Cr3AgSiS7 (P63, hexagonal), temperature: 300 K by ML-r2SCAN -> Wigner coherence term as a percentage of total κ_L 6
Ca2Sc2Ge3Se8 (P21, monoclinic), temperature: 300 K by ML-r2SCAN -> Wigner coherence term as a percentage of total κ_L 28
InGaTeS2 (Cmc21, orthorhombic), temperature: 300 K by ML-r2SCAN+rVV10 -> Wigner coherence term as a percentage of total κ_L 2
Sr2Ca4Si3Te6S6 (C222, orthorhombic), temperature: 300 K by ML-r2SCAN+rVV10 -> Wigner coherence term as a percentage of total κ_L 33
Ba2SiS2Se2 (P21/m, monoclinic), temperature: 300 K by ML-r2SCAN+rVV10 -> Wigner coherence term as a percentage of total κ_L 7
BaMn2Co2O8 (R-3, rhombohedral), temperature: 300 K by ML-r2SCAN+U -> Wigner coherence term as a percentage of total κ_L 1
FrOH·H2O (Amm2), at 300 K by ML-r2SCAN -> Wigner coherence term as a percentage of total κ_L 21
Li6TaNbSe4S4 (P4/m), at 300 K by ML-r2SCAN+rVV10 -> Wigner coherence term as a percentage of total κ_L 10